| Formula | Method | Remark | Conduction-band edge of the second layer above that of the first layer [eV] |
|---|---|---|---|
| GaAs₁₋ₓSbₓ (x = 0.625)/InₓGa₁₋ₓAs (x = 0.625) on a (001) InP substrate | ML-HSE06 + SOC | this method failed a lab check | -0.60 |
| ZnSe₁₋ₓTeₓ (x = 0.0625)/In₀.₅Al₀.₂₅Ga₀.₂₅P on a (001) In₀.₇₅Al₀.₂₅As substrate | ML-HSE06 + SOC | this method failed a lab check | 0.13 |
| In0.375Ga0.625As/In0.875Ga0.125P on GaAs(001) | ML-HSE06 + SOC | this method failed a lab check | 0.21 |
| ZnₓCd₁₋ₓSe (x = 0.25)/InP on a (001) In₀.₃₁₂₅Ga₀.₆₈₇₅Sb substrate | ML-HSE06 + SOC | this method failed a lab check | 0.01 |
| Ge₁₋ₓSnₓ (x = 0.09375)/Si₁₋ₓGeₓ (x = 0.53125) on a (001) Si₀.₇₅Ge₀.₂₅ substrate | ML-HSE06 + SOC | this method failed a lab check | -0.11 |
| In₀.₂₅Al₀.₆₂₅Ga₀.₁₂₅As₀.₆₂₅P₀.₃₇₅/InₓAl₁₋ₓP (x = 0.5625) on a (001) GaP substrate | ML-HSE06 + SOC | this method failed a lab check | -0.01 |
| GaN/In₀.₂₅Al₀.₆₈₇₅Ga₀.₀₆₂₅N on a (0001) GaN substrate | ML-HSE06 + SOC | this method failed a lab check | 0.03 |
| GaAs0.6875P0.3125/Hg0.25Zn0.375Mg0.375S0.0625Se0.9375 on InP(001) | ML-HSE06 + SOC | this method failed a lab check | -0.14 |
| In₀.₅Ga₀.₅As₀.₅P₀.₅/InₓAl₁₋ₓP (x = 0.5625) on a (001) AlP₀.₅₆₂₅Sb₀.₄₃₇₅ substrate | ML-HSE06 + SOC | this method failed a lab check | 0.37 |
| In₀.₅Al₀.₁₂₅Ga₀.₃₇₅As₀.₆₈₇₅P₀.₃₁₂₅/AlAs₁₋ₓSbₓ (x = 0.3125) on a (001) In₀.₆₂₅Al₀.₃₇₅As substrate | ML-HSE06 + SOC | this method failed a lab check | 0.52 |
| In₀.₁₈₇₅Al₀.₁₈₇₅Ga₀.₆₂₅As/In₀.₃₁₂₅Al₀.₆₈₇₅As₀.₁₈₇₅P₀.₈₁₂₅ on a (001) InP substrate | ML-HSE06 + SOC | this method failed a lab check | 0.26 |
| In₀.₁₂₅Al₀.₈₇₅As₀.₆₈₇₅P₀.₃₁₂₅/GaAs on a (001) Al₀.₇₅Ga₀.₂₅As substrate | ML-HSE06 + SOC | this method failed a lab check | -0.08 |